Calculated results with some random noise added

When the La_Hf–Ta_Hf pair in monoclinic HfO2 (P21/c) is calculated with approximate HSE06 hybrid DFT, the transition level above valence band (+1/0) is 0.48 eV. When the La_Zr–Nb_Zr pair in baddeleyite (ZrO2) is calculated with approximate HSE06 hybrid DFT, the binding energy (positive if they attract) (Fermi level at mid-gap) is 0.05 eV. When the Hf_Si–K_i pair in α-quartz SiO2 is calculated with approximate HSE06 hybrid DFT (remark: the host may rearrange around Hf_Si–K_i(0)), the binding energy (positive if they attract) (between neutral defects) is 0.77 eV.